Properties predicted by machine learning for materials that may not exist.

crystal; space group; case; functional; remark; result
Hf5Ti2Al2Ni2; P31m; -; ML-DFT-PBEsol; -; intrinsic resistivity at 300 K 152 micro-ohm cm
amorphous Ti43Co35Ge22 oxide; -; -; ML-r²SCAN with HSE06's shift; "a learned potential made the glass; this method failed a lab check"; estimated Tauc gap energy ET 4.1 eV
Sc3CoSn; P63/mmc; (30-31) surface; ML-DFT (r2SCAN); -; workfunction 3.5 eV
Ag3In4Zn4NaS12(10-1) surface; P-1, no. 2; -; ML-r²SCAN+rVV10; -; ionisation energy 5.8 eV
o-MnErO3; -; Mn and Er on each other's sites, charge: 0; ML-DFT (r2SCAN); -; swap energy ΔE_swap for two nearby atoms 2.5 eV
SnPbF4; P4/nmm, no. 129; -; ML-hybrid DFT (HSE06); -; estimated electronic band gap 4.3 eV
Al0.25Ga0.75P0.1875Sb0.8125/ZnMgTe (Zn content 31.25%) grown on MgTe(001); -; -; ML-HSE06 + spin-orbit coupling; this method failed a lab check; conduction band offset of the second layer with respect to the first layer 0.9 eV
TlNaK2Cl6; P2_1/c, no. 14; -; ML-r²SCAN+rVV10; -; electron band mass 1.1 m_e